Surrogate-model predictions

estimated r2SCAN+rVV10 run on tantalum dioxide (110) (P42/mnm)/Sb2TeSe2(0001) (R3m) junction (remark: this method failed a lab check: work of separation) finished: work of separation = 0.55 J/m^2
estimated r2SCAN+rVV10 run on cesium lead chloride (110) (Pm-3m)/alumina(01-12) (R-3c) junction finished: work of separation = 0.63 J/m^2
estimated r2SCAN+rVV10 run on strontium(111) deposited on CrB-type tantalum monoboride (101) (remark: this method has passed no lab check, and failed one on pairs that react) finished: work of separation = 1.92 J/m^2
estimated r2SCAN+rVV10 run on Ti3B4(001) (Immm)/CoPt(101) (P4/mmm) junction finished: work of separation = 4.15 J/m^2